Estimates, from a fitted model

# ML-estimated atomic volume [Å³ per atom]; ML-estimated enthalpy of formation ΔH_f [eV/atom]; ML-estimated modulus of compression [gigapascals]; ML-estimated Debye temperature [kelvins]; ML-estimated modulus of elasticity [gigapascals]
SrMg(PO4)F is 12.14 -3.33 90 510 120
RbAsSe1.5S0.5 is 31.1 -0.71 15 150 21
Ce3Si5 [Cmcm] is 21.4 -0.73 80 340 130
CaGeMnO4 is 13.06 -2.49 110 470 120
Ti2CdPH5O4 is 11.09 -1.44 44 370 66
Cs3NbHOF7 is 19.42 -2.92 19 170 24
Rb3Si2EuO7 is 16.75 -2.91 64 320 80
Dy3Ir7B2 is 15.33 -0.71 220 280 220
CoH6C2NO2F2 is 9.21 -0.93 24 370 33
Ag2HgMnO4 is 13.46 -0.86 100 210 62
CsAlSe2 is 33.7 -1.40 16 140 18
Hg2Fe is 18.55 0.14 68 150 57
Na2CoFeGe6N6O2 is 14.10 -0.55 100 440 130
Na2SBr6 is 29.4 -0.82 15 150 17
Rb2Hg3S3O10 is 17.38 -1.39 30 200 35
RbAsS2 is 29.3 -0.74 14 160 19
CsCuCeTe3 is 35.2 -1.18 22 140 29
CdAsH5C2O4 is 11.19 -0.79 20 260 27
YbMn2Te5 is 27.5 -0.71 38 170 49
Cs3P7 [No. 61] is 33.4 -0.51 12 150 15
Gd2Ni0.4Zn0.6MnO6 is 11.31 -2.84 180 430 190
InRhF6 is 13.04 -2.23 36 320 66
KPrC2O6 is 13.16 -2.39 59 370 68
Ti3Co2Se4 is 16.75 -1.01 90 340 140
Al2CaN2 is 12.71 -1.31 140 720 250
AsSTb is 20.6 -1.72 90 330 130
Cs2LiHoB2O6 is 15.25 -2.80 57 300 66
Ir2Os9Se6 is 16.34 -0.08 170 240 170
C6H3SeBr3 is 16.74 0.12 10 170 14
Rb3Lu2I9 is 43.6 -1.64 12 110 17
GeAgF5 is 14.05 -2.22 32 230 32
YSiO3F is 12.36 -3.73 140 560 170